Surrogate-model predictions

Fm-3m YH2(111)/P21/c Co2Al9(101) junction by ML-r2SCAN+rVV10 → work of separation 1.9 J/m²
I4/mmm Pt2Si(101) on P63/mmc ScTe(10-10) by ML-r2SCAN+rVV10 → work of separation 1.4 J/m²
C2/m MnPS3(001)/F-43m BAs(111)B junction by ML-r2SCAN+rVV10 → work of separation 0.4 J/m²
I4/mcm W5Si3(110) on Pm-3m FeCo(110) by ML-r2SCAN+rVV10 → work of separation 4.5 J/m²
CuZn(110) on top of WO3(010) by ML-r2SCAN+rVV10 (remark: this method failed a lab check: a work of adhesion's change between two substrates) → work of separation 0.8 J/m²
Ca(111) on LaAlO3(10−10) (rhombohedral perovskite structure) by ML-r2SCAN+rVV10 (remark: this method failed a lab check: a work of adhesion's change between two substrates) → work of separation 1.1 J/m²
Pnnm PtGe2(101)/Fm-3m PbSe(110) junction by ML-r2SCAN+rVV10 (remark: this method failed a lab check: work of separation) → work of separation 1 J/m²
Ca(001) on top of Si-ended CoSi(111) by ML-r2SCAN+rVV10 (remark: this method has passed no lab check, and failed one on pairs that react) → work of separation 2.7 J/m²